Estimates, from a fitted model

For each compound: ML-estimated band gap [eV]; ML-estimated enthalpy of formation [eV/at.]; ML-estimated Debye temperature [kelvins]
P4/nmm Sm0.92Pr0.08ZnAsO, 1.9, -1.97, 310
K$_2$SnF$_6$, 7.4, -2.98, 260
InIrTe, 0.55, -0.40, 230
Ca0.95Pd0.05ClF, 5.1, -3.42, 360
HY0.4Gd1.6TaO6, 4.9, -3.25, 410
Ni2VSbO6, 1.9, -1.73, 510
SrZn2O3, 3.8, -2.23, 420
Au$_{0.15}$Ni$_{0.006}$Cu$_{0.144}$Te$_{0.7}$, 0.22, -0.07, 180
C2/m Al3Te2S, 1.9, -0.67, 230
Tl2AgBiBr6, 2.1, -0.76, 120
Sr$_{2.94}$Eu$_{0.06}$Al$_2$O$_6$, 5.5, -3.35, 470
Zn$_{0.31}$Mn$_{0.69}$Ga$_2$Se$_4$, 2.5, -0.80, 240
Li$_2$MoSiO$_6$, 3.6, -2.49, 530
Ho$_{0.95}$Y$_{0.05}$HSe, 2.1, -1.56, 320
Ni3KSn2O6, 2.1, -1.46, 330
Ga$_{0.92}$B$_{0.08}$N, 3.5, -0.73, 650
Li2Co2GeS6, 1.6, -0.78, 320
R-3c CrCs3H6O6, 3.0, -1.51, 220
LiYSe$_2$, 2.9, -1.93, 270
Si$_{4.8}$NiMoP$_{3.2}$, 0.8, -0.37, 590
Na$_3$Be$_{0.97}$AlZn$_{0.03}$Si$_2$O$_8$, 6.4, -2.94, 570
Y$_{0.99}$Bi$_{0.01}$MnO$_3$, 1.3, -3.01, 510
CaZn$_2$V$_2$O$_8$, 3.0, -2.45, 400
Sr3GaIO4, 4.4, -2.76, 300
Mn0.4V1.6O3, 1.1, -2.53, 530
Ba$_{0.3}$Sr$_{2.7}$GeAs$_2$S$_8$, 2.3, -1.22, 250
Tl2SiSn3O9, 3.2, -1.93, 340
NaZn$_2$InS$_4$, 3.1, -1.02, 270
Ho$_{0.01}$Bi$_{1.99}$O$_3$, 2.9, -1.22, 230
I-42m AgMg2ScSe4, 2.1, -1.32, 220
SbTe$_2$F$_{5.4}$Ca$_{0.6}$, 2.4, -2.17, 190
Ca$_3$Fe$_{0.3}$O$_{6.75}$Ti$_{1.7}$, 2.6, -3.31, 570